Estimated by a model fitted to DFT

At the ML-predicted r2SCAN+rVV10 level, a ζ-Fe2N-type W₂C (010)/tetragonal Nb₅Ge₃ (110) junction shows a work of separation per unit area of 5.11 J/m².
According to ML-predicted r2SCAN+rVV10, a hexagonal Pd₂Ge (101̄0)/hexagonal WC (112̄0) junction has a work of separation per unit area of 3.55 J/m².
According to ML-predicted r2SCAN+rVV10, an inverse perovskite Ti₃AlN (110)/FeB-type TiB (001) junction has a work of separation per unit area of 5.09 J/m².
According to ML-predicted r2SCAN+rVV10, a monoclinic PbTi₃O₇ (100)/rhombohedral LaAlO₃ (101̄4) junction has a work of separation per unit area of 1.1 J/m².
At the ML-predicted r2SCAN+rVV10 level, an orthorhombic CsCuO (010)/orthorhombic Si₂N₂O (010) junction shows a work of separation per unit area of 0.76 J/m².
At the ML-predicted r2SCAN+rVV10 level, P42/mnm MoO2(001) on Pca21 ZrO2(110) (remark: this method failed a lab check: work of separation) shows a work of separation per unit area of 2.41 J/m².
At the ML-predicted r2SCAN+rVV10 level, a body-centered cubic Nb (100)/hexagonal Nb₅N₆ (101̄0) junction shows a work of separation per unit area of 4.01 J/m².
According to ML-predicted r2SCAN+rVV10, a cubic ScNiBi (110)/cubic InAs (110) junction has a work of separation per unit area of 1.85 J/m².
According to ML-predicted r2SCAN+rVV10, CuAu (101) on top of β-YF3-type YF₃ (111) (remark: this method failed a lab check: a work of adhesion's change between two substrates) has an interface separation energy of 0.51 J/m².
At the ML-predicted r2SCAN+rVV10 level, a hexagonal Tb (101̄1)/orthorhombic TiSi (001) junction shows a work of separation per unit area of 3.07 J/m².
At the ML-predicted r2SCAN+rVV10 level, a tetragonal BaS₃ (101)/C54 RuAl₂ (001) junction shows a work of separation per unit area of 1.23 J/m².
At the ML-predicted r2SCAN+rVV10 level, a D8m W₅Si₃ (110)/monoclinic LaNbO₄ (110) junction (remark: this method failed a lab check: work of separation) shows a work of separation per unit area of 1.45 J/m².
At the ML-predicted r2SCAN+rVV10 level, a γ-Ni (111)/L-Mg₂NF (100) junction (remark: this method failed a lab check: work of separation) shows a work of separation per unit area of 1.5 J/m².
At the ML-predicted r2SCAN+rVV10 level, a cubic Laves phase PrMg₂ (110)/rhombohedral RbSmO₂ (0001) junction (remark: this method failed a lab check: work of separation) shows a work of separation per unit area of 0.25 J/m².
According to ML-predicted r2SCAN+rVV10, a tetragonal MnIr (112)/cubic ScNiSb (110) junction (remark: this method failed a lab check: work of separation) has a work of separation per unit area of 3.05 J/m².
According to ML-predicted r2SCAN+rVV10, a cubic NiAl (110)/cubic TbHg (110) junction has a work of separation per unit area of 2.35 J/m².